Surrogate-model predictions

3C-SiC, interstitial Ru atom in charge state +1 | ML-predicted r2SCAN | kinetic barrier to long-range diffusion 2.17 eV